orthorhombic Al4As3Ir16Si9Y8 (Pnma, no. 62)
functional: ML-r2SCAN meta-GGA
elastic constant (C11): 304 GPa

Cs4BeIrS4O6 (P2/m)
functional: ML-r²SCAN shifted to the HSE06 gap
birefringence at long wavelengths: 0.204

monoclinic AgBaScSe3 (P2_1/m, no. 11)
functional: ML-r²SCAN+rVV10
vibrational free energy (298 K): -45 meV/atom

orthorhombic La13Mg3 (Amm2, no. 38)
functional: ML-r2SCAN meta-GGA
elastic constant (C33): 48 GPa